{"compound": "Mo2Ge", "space_group": "I4/mmm", "system": "(103) surface", "method": "ML-r2SCAN", "work function [eV]": 4.59}
{"compound": "Hf2Mg2ZrIn4Ga3", "space_group": "Pbam", "system": "(111) surface", "method": "ML-r2SCAN", "work function [eV]": 4.07}
{"compound": "Pt11Zn8Ca3Sr5(11-2)", "space_group": "Cm", "method": "ML-r2SCAN", "work function [eV]": 3.29}
{"compound": "TiNbVAl", "space_group": "F-43m", "system": "(110) surface", "method": "ML-r2SCAN", "work function [eV]": 4.39}